Surrogate-model predictions

Q: What does ML-estimated r2SCAN+rVV10 give for a VIr3(110)/InAs(110) junction (remark: this method failed a lab check: work of separation)?
A: The work of separation is 2.6 J/m².

Task: estimate the ML-estimated r2SCAN+rVV10 result for a Ti3Se4(11-20)/YbSi2(11-20) junction.
Answer: work of separation 0.6 J/m²

Q: What does ML-estimated r2SCAN+rVV10 give for a BaO(100)/FeSi(100) junction?
A: The work of separation is 1 J/m².

Task: estimate the ML-estimated r2SCAN+rVV10 result for a body-centered cubic W(100)/CaCd2Sb2(0001) junction (remark: this method failed a lab check: work of separation).
Answer: work of separation 2.6 J/m²

Task: estimate the ML-estimated r2SCAN+rVV10 result for I-42d ZnGeP2(100) on Fm-3m MgS(100).
Answer: work of separation 0.4 J/m²

Q: What does ML-estimated r2SCAN+rVV10 give for Al-terminated AlB2(0001) with a Rh(001) overlayer (remark: this method has passed no lab check, and failed one on pairs that react)?
A: The work of separation is 5.9 J/m².

Q: What does ML-estimated r2SCAN+rVV10 give for a TaAs(001)/NdPt2(100) junction?
A: The work of separation is 3.7 J/m².

Task: estimate the ML-estimated r2SCAN+rVV10 result for a Cu(100)/YPO4(110) junction (remark: this method failed a lab check: work of separation).
Answer: work of separation 0.7 J/m²

Task: estimate the ML-estimated r2SCAN+rVV10 result for a Th(111)/SrGd2O4(100) junction (remark: this method failed a lab check: work of separation).
Answer: work of separation 1.4 J/m²

Q: What does ML-estimated r2SCAN+rVV10 give for Fm-3m TiC(100) on P63/mmc Mo2GaC(0001)?
A: The work of separation is 4.4 J/m².

Task: estimate the ML-estimated r2SCAN+rVV10 result for a Ti3Al(0001)/PdCoO2(01-15) junction.
Answer: work of separation 5 J/m²

Q: What does ML-estimated r2SCAN+rVV10 give for an In2Si2O7(110)/ZnCN2(110) junction?
A: The work of separation is 1 J/m².

Q: What does ML-estimated r2SCAN+rVV10 give for a Zr5Si3(10-10)/MoP(0001) junction?
A: The work of separation is 4.8 J/m².

Task: estimate the ML-estimated r2SCAN+rVV10 result for a TiH2(101)/RbBr(110) junction (remark: this method failed a lab check: work of separation).
Answer: work of separation 0.3 J/m²

Task: estimate the ML-estimated r2SCAN+rVV10 result for a HfC(100)/GeS(100) junction (remark: this method failed a lab check: work of separation).
Answer: work of separation 0.8 J/m²

Task: estimate the ML-estimated r2SCAN+rVV10 result for Pm-3m HfIr3(110) on Fm-3m Li3Sb(110) (remark: this method failed a lab check: work of separation).
Answer: work of separation 2.7 J/m²